A fitted model's guesses for materials that may not exist (not simulated directly)

[ML-r2SCAN+rVV10] InGaAs2(001) [zincblende (100)] on ZnP2(001) (remark: this method failed a lab check): ideal work of separation = 0.77 J m⁻²
[ML-r2SCAN+rVV10] ZnF2(100) on hexagonal NbN(10-11), fit 2 (remark: this method failed a lab check): ideal work of separation = 2.67 J m⁻²
[ML-r2SCAN+rVV10] In(101) on CaPtO3(010) (remark: this method failed a lab check): ideal work of separation = 2.39 J m⁻²
[ML-r2SCAN+rVV10] TbMg(100) on YNi2(111) (remark: this method failed a lab check): ideal work of separation = 2.70 J m⁻²
[ML-r2SCAN+rVV10] Ag(111) on Hf5Ge3(10-10) (remark: this method failed a lab check): ideal work of separation = 2.82 J m⁻²
[ML-r2SCAN+rVV10] Fm-3m LaSe(100) on P-31m CdAs2O6(10-10) (remark: this method failed a lab check): ideal work of separation = 3.20 J m⁻²
[ML-r2SCAN+rVV10] P4/mmm FePd(001) on Cmcm TiSi2(010) (remark: this method failed a lab check): ideal work of separation = 4.57 J m⁻²
[ML-r2SCAN+rVV10] Fm-3m NaF(100) on P4/mmm MnPt(101) (remark: this method failed a lab check): ideal work of separation = 0.61 J m⁻²
[ML-r2SCAN+rVV10] Ni3P(101) on Co2Al9(101) (remark: this method failed a lab check): ideal work of separation = 3.75 J m⁻²
[ML-r2SCAN+rVV10] tetragonal ZrO2(001) on Mg2GeO4(111) (remark: this method failed a lab check): ideal work of separation = 2.41 J m⁻²
[ML-r2SCAN+rVV10] ScAs(100) on TiRe(111) (remark: this method failed a lab check): ideal work of separation = 3.16 J m⁻²
[ML-r2SCAN+rVV10] SrRuO3(100) on Rb2SnCl6(111) (remark: this method failed a lab check): ideal work of separation = 0.68 J m⁻²
[ML-r2SCAN+rVV10] Au(111) on Cu2GeSe3(010) (remark: this method failed a lab check): ideal work of separation = 1.13 J m⁻²
[ML-r2SCAN+rVV10] BaSe3(100) on ZnTe(110) (remark: this method failed a lab check): ideal work of separation = 0.51 J m⁻²
[ML-r2SCAN+rVV10] Fd-3m Pd13Te3(110) on Fm-3m TaC(100) (remark: this method failed a lab check): ideal work of separation = 2.45 J m⁻²
[ML-r2SCAN+rVV10] TaS2(0001) on NiS(11-20) (remark: this method failed a lab check): ideal work of separation = 0.42 J m⁻²
[ML-r2SCAN+rVV10] R-3 SbI3(10-11) on F-43m InP(111)B, fit 2 (remark: this method failed a lab check): ideal work of separation = 0.52 J m⁻²
[ML-r2SCAN+rVV10] R-3m SrCN2(01-12) on Pm-3m CsAu(110) (remark: this method failed a lab check): ideal work of separation = 0.49 J m⁻²
[ML-r2SCAN+rVV10] Pb2ZrTiO6(100) [perovskite (110)] on Pb2ZrTiO6(110) [perovskite (100)] (remark: this method failed a lab check): ideal work of separation = 2.16 J m⁻²
[ML-r2SCAN+rVV10] NiSb(10-10) on LaPb3(100) (remark: this method failed a lab check): ideal work of separation = 1.49 J m⁻²
[ML-r2SCAN+rVV10] P-3m1 NiTe2(0001) on P-3m1 CaZn2P2(0001) (remark: this method failed a lab check): ideal work of separation = 0.59 J m⁻²
[ML-r2SCAN+rVV10] ScRh3(100) on Cu2HgGeS4(001) (remark: this method failed a lab check): ideal work of separation = 2.61 J m⁻²
[ML-r2SCAN+rVV10] K2PdCl4(100) on Mo5Ge3(110), fit 2 (remark: this method failed a lab check): ideal work of separation = 0.77 J m⁻²
[ML-r2SCAN+rVV10] Sc3InN(100) on ScPdSb(110) (remark: this method failed a lab check): ideal work of separation = 2.07 J m⁻²